These calculated values have been blurred a little, so none is exact

Q: What does approximate r2SCAN give for V_{O}-mediated S_{O} diffusion in monoclinic zirconia in P21/c, monoclinic (2+ charge state)?
A: The energy barrier for migration within the (1 0 0) plane is 2.31 eV.

Task: estimate the approximate HSE06 result for the (Sn_{In}–Zn_{Ga}) defect complex in IGZO (InGaZnO4) in P2/m, monoclinic (an ordered alloy).
Answer: complex binding energy (positive = bound) for (Sn_{In}–Zn_{Ga}) (q = 0) formed from Sn_{In} (q = +1) + Zn_{Ga} (q = -1) 0.38 eV

Task: estimate the approximate HSE06 result for interstitial Sn diffusion in monoclinic hafnium oxide in P21/c, monoclinic (neutral charge state).
Answer: migration energy along [1 0 1] 1.73 eV

Q: What does approximate HSE06 give for the (Ga_{Si}–Fe_{i}) defect complex in silicon (Si) (remark: at or just beyond a band edge in HSE06)?
A: The ε(0/-) − E_v is 0.98 eV.

Q: What does approximate r2SCAN give for interstitial Zn diffusion in ordered zincblende Si0.5Ge0.5 in F-43m, cubic (neutral charge state)?
A: The migration barrier for 3D percolation is 1.08 eV.

Task: estimate the approximate HSE06 result for C on Si's site next to S on C's site in 4H-SiC in P63mc (remark: C_Si–S_C can rearrange into a lower defect).
Answer: complex binding energy (positive = bound) for (C_{Si}–S_{C}) (q = 0) formed from C_{Si} (q = 0) + S_{C} (q = 0) 2.53 eV

Q: What does approximate HSE06 give for the (C_{N}–C_{N}) defect complex in gallium nitride (GaN) (remark: C_N–C_N(+4) may not be converged; the host may rearrange around C_N–C_N(+4); the host may rearrange around C_N(+3))?
A: The complex binding energy (positive = bound) for (C_{N}–C_{N}) (q = +4) formed from C_{N} (q = +1) + C_{N} (q = +3) is 3.13 eV.

Task: estimate the approximate HSE06 result for interstitial F diffusion in zinc oxide (ZnO) (1- charge state).
Answer: energy barrier for migration within the (0 0 1) plane 0.7 eV

Q: What does approximate HSE06 give for the (Ca_{Al}–F_{O}) defect complex in alpha-alumina in R-3c, rhombohedral?
A: The complex binding energy (positive = bound) for (Ca_{Al}–F_{O}) (q = 0) formed from Ca_{Al} (q = -1) + F_{O} (q = +1) is 0.68 eV.

Q: What does approximate HSE06 give for interstitial Zr diffusion in germanium (Ge) (2+ charge state, unpaired electrons: 2)?
A: The migration barrier for 3D percolation is 2.05 eV.

Q: What does approximate HSE06 give for the (Ca_{La}–N_{O}) defect complex in rhombohedral lanthanum aluminate in R-3c, rhombohedral (remark: Ca_La–N_O(+6) may not be converged; Ca_La–N_O(+5) may not be converged)?
A: The ε(6+/5+) − E_v is -0.13 eV.

Task: estimate the approximate r2SCAN result for Ag migration by the vacancy mechanism in Mo in Im-3m (bcc, on Mo's site, paired with a vacancy of Mo).
Answer: migration barrier for 3D percolation 1.44 eV

Task: estimate the approximate HSE06 result for the (H_{i}–O_{i}) defect complex in bixbyite indium oxide in Ia-3, cubic.
Answer: complex binding energy (positive = bound) for (H_{i}–O_{i}) (q = -1) formed from H_{i} (q = +1) + O_{i} (q = -2) 1.61 eV

Task: estimate the approximate HSE06 result for F on S's site next to O on S's site in 2H-MoS2 in P63/mmc.
Answer: complex binding energy (positive = bound) for E_F = E_v + E_g/2 0.23 eV

Task: estimate the approximate HSE06 result for the (Mg_{Si}–Mg_{Si}) defect complex in low quartz (silica) (remark: Mg_Si–Mg_Si can rearrange into a lower defect; the host may rearrange around Mg_Si(0)).
Answer: complex binding energy (positive = bound) for (Mg_{Si}–Mg_{Si}) (q = 0) formed from Mg_{Si} (q = 0) + Mg_{Si} (q = 0) 4.56 eV

Task: estimate the approximate HSE06 result for the (C_{P}–Zn_{In}) defect complex in indium phosphide (InP).
Answer: ε(-/2-) − E_v 0.46 eV